Surrogate-model predictions

Within estimated r2SCAN+rVV10, Fm-3m LiF(100) on I41/a SrZnF4(001) is found to have a work of separation of 0.56 J m⁻².
Within estimated r2SCAN+rVV10, the interface between Cu3Au(111) and aluminium diboride-type MgB2(10−11) (remark: this method has passed no lab check, and failed one on pairs that react) is found to have a work of separation of 2.68 J m⁻².
Within estimated r2SCAN+rVV10, rhombohedral Bi(0001)/orthorhombic Ti6Ge5(011) is found to have a work of separation of 1.45 J m⁻².
cubic MgAg(100)/cubic TiW(100) [bcc (100)] was studied in estimated r2SCAN+rVV10, where its work of separation equals 3.26 J m⁻².
Within estimated r2SCAN+rVV10, cubic SrMg(110)/L10 NbIr(100) is found to have a work of separation of 2.93 J m⁻².
Within estimated r2SCAN+rVV10, rock-salt KF(100)/loellingite FeAs2(101) is found to have a work of separation of 0.3 J m⁻².
Within estimated r2SCAN+rVV10, L12 NbRh3(111)/rhombohedral AlF3(0001) (remark: this method failed a lab check: work of separation) is found to have a work of separation of 1.12 J m⁻².
hexagonal TaSi2(0001)/hexagonal LaZn5(0001) was studied in estimated r2SCAN+rVV10, where its work of separation equals 3.04 J m⁻².
B2 ErMg(100)/cubic Mo3Si(100) was studied in estimated r2SCAN+rVV10, where its work of separation equals 3.35 J m⁻².
Within estimated r2SCAN+rVV10, monoclinic Te2O5(100)/orthorhombic GeSe(100) is found to have a work of separation of 1.3 J m⁻².
Within estimated r2SCAN+rVV10, monoclinic CuAl(10-1)/orthorhombic RuSb2(010) (remark: this method failed a lab check: work of separation) is found to have a work of separation of 1.61 J m⁻².
Within estimated r2SCAN+rVV10, ε-GaSe(0001)/tetragonal Tb2O2Te(101) is found to have a work of separation of 0.42 J m⁻².